Estimates for ideal, clean interfaces

{"compound": "cubic ZnS(110)/Cs2O(10-14)", "method": "ML-r2SCAN+rVV10", "work of separation W_sep [J m-2]": 0.38}
{"compound": "Hf(0001)/TaNi2(112)", "method": "ML-r2SCAN+rVV10", "work of separation W_sep [J m-2]": 4.77}
{"compound": "perovskite CaSnO3(010)/ThOS(001)", "method": "ML-r2SCAN+rVV10", "work of separation W_sep [J m-2]": 1.2}
{"compound": "ZrB2(10-11)/AgI(110)", "method": "ML-r2SCAN+rVV10", "remark": "this method failed a lab check: work of separation", "work of separation W_sep [J m-2]": 1.15}
{"compound": "Ta3N5(001)/Sr2Si(100)", "method": "ML-r2SCAN+rVV10", "work of separation W_sep [J m-2]": 1.76}
{"compound": "Ru(10-10)/ferroelectric orthorhombic ZrO2(100)", "method": "ML-r2SCAN+rVV10", "remark": "this method failed a lab check: work of separation", "work of separation W_sep [J m-2]": 1.75}
{"compound": "Sm2O2S(0001)/Ba2MgWO6(111)", "method": "ML-r2SCAN+rVV10", "work of separation W_sep [J m-2]": 0.96}
{"compound": "Ga(010)/aluminium diboride-structured YB2(10−11) stack", "method": "ML-r2SCAN+rVV10", "remark": "this method has passed no lab check, and failed one on pairs that react", "work of separation W_sep [J m-2]": 2.42}
{"compound": "Os(0001)/B-terminated aluminium diboride-structured MgB2(10−14) stack", "method": "ML-r2SCAN+rVV10", "remark": "this method has passed no lab check, and failed one on pairs that react", "work of separation W_sep [J m-2]": 3.56}
{"compound": "Cu2O(111)/6H SiC(0001)A", "method": "ML-r2SCAN+rVV10", "work of separation W_sep [J m-2]": 2.82}
{"compound": "Zn(0001)/La4Ti3O12(0001)", "method": "ML-r2SCAN+rVV10", "remark": "this method failed a lab check: work of separation", "work of separation W_sep [J m-2]": 0.71}
{"compound": "Ir(111)/Ti-terminated Mn5Si3-structured Ti5Si3(0001) stack", "method": "ML-r2SCAN+rVV10", "remark": "this method has passed no lab check, and failed one on pairs that react", "work of separation W_sep [J m-2]": 4.99}